Machine-learning estimates, not calculations

At the ML-estimated r2SCAN+rVV10 level, a pyroxene-type BiGaO₃(010)/tetragonal SrCu₂O₂(100) junction shows a work of separation of 0.94 J m-2.
According to ML-estimated r2SCAN+rVV10, a rhombohedral RbLaS₂(10-14)/tetragonal Cu₂HgSiTe₄(001) junction has a work of separation of 0.63 J m-2.
At the ML-estimated r2SCAN+rVV10 level, Fm-3m Be2C(111) on P63/mmc InSe(0001) shows a work of separation of 0.32 J m-2.
At the ML-estimated r2SCAN+rVV10 level, an orthorhombic ZrSi(010)/monoclinic Pt₃Si(10-1) junction shows a work of separation of 3.44 J m-2.
At the ML-estimated r2SCAN+rVV10 level, Fd-3m LaMg2(100) on Pm-3m RuAl(100) shows a work of separation of 3.86 J m-2.
According to ML-estimated r2SCAN+rVV10, a cubic RbI(110)/ferroelectric orthorhombic ZrO₂(100) junction has a work of separation of 0.41 J m-2.
According to ML-estimated r2SCAN+rVV10, a MAX-phase Ti₂AlN(0001)/cubic Nb₃Pt(100) junction has a work of separation of 5.08 J m-2.
According to ML-estimated r2SCAN+rVV10, Pb(111) on Al2O3(0001) (corundum structure) (remark: this method failed a lab check: a work of adhesion's change between two substrates) has a work of separation of 0.57 J m-2.